| Compound | Symmetry | Case | Functional | E_vac − E_VBM [eV] |
|---|---|---|---|---|
| rhombohedral Ga1 O3 Sb1 | No. 155 | (0001) surface plane | ML-DFT-r2SCAN | 5.62 |
| hexagonal Ge1 Mg1 O4 Zn1 | No. 173 | (21-30) surface plane | ML-DFT-r2SCAN | 6.57 |
| Lu2SnSe5 | Imm2 | (010) surface | ML-DFT-r2SCAN | 6.22 |
| CoSeO4·5H2O | P-1 | (011) surface | ML-r2SCAN+U | 6.31 |
| Ca2CoMoO6 | Fm-3m | (110) surface | ML-DFT-r2SCAN | 5.02 |
| Al6TeO12 | R-3 | (0001) surface | ML-DFT-r2SCAN | 7.41 |
| monoclinic As1 Cd4 I2 P1 | No. 7 | (100) surface plane | ML-r2SCAN+rVV10 | 5.58 |
| monoclinic Na4 O6 W1 Zn1 | No. 5 | (10-1) surface plane | ML-r2SCAN+rVV10 | 4.62 |
| orthorhombic Na3 S4 Sb1 | No. 31 | (010) surface plane | ML-DFT-r2SCAN | 5.56 |
| orthorhombic Mn4 O8 S1 Si1 | No. 52 | (010) surface plane | ML-DFT-r2SCAN | 4.86 |
| trigonal Cs2 F6 Ge1 | No. 164 | (01-11) surface plane | ML-DFT-r2SCAN | 8.57 |
| orthorhombic Al1 B2 Cd3 N3 O3 | No. 60 | (010) surface plane | ML-DFT-r2SCAN | 5.13 |
| triclinic Ni3 O12 Te3 V1 | No. 2 | (110) surface plane | ML-DFT-r2SCAN | 5.62 |
| monoclinic Ga3 O6 Zr1 | No. 12 | (310) surface plane | ML-r2SCAN+U | 6.49 |
| rhombohedral Bi1 O6 Ti2 Tl1 | No. 160 | (11-20) surface plane | ML-DFT-r2SCAN | 5.82 |
| monoclinic Na1 S4 Sc1 Si1 | No. 4 | (001) surface plane | ML-DFT-r2SCAN | 4.97 |
| monoclinic Mg2 S6 Sb2 Sr7 | No. 13 | (001) surface plane | ML-r2SCAN+rVV10 | 3.63 |
| Li3LaGeAs4 | Pca21 | (120) surface | ML-DFT-r2SCAN | 3.98 |
| Ba3AlAsTe3 | Pmn21 | (110) surface | ML-DFT-r2SCAN | 4.13 |
| orthorhombic In2 O3 | No. 60 | (110) surface plane | ML-DFT-r2SCAN | 6.31 |
| orthorhombic Ca1 O3 Si1 | No. 63 | (010) surface plane | ML-DFT-r2SCAN | 4.69 |
| orthorhombic Br4 K1 Li2 Na1 O12 | No. 19 | (110) surface plane | ML-DFT-r2SCAN | 6.84 |
| orthorhombic C1 F5 N1 O1 S1 | No. 62 | (011) surface plane | ML-r2SCAN+rVV10 | 8.86 |
| triclinic Na2 O7 Po3 | No. 2 | (01-2) surface plane | ML-DFT-r2SCAN | 5.32 |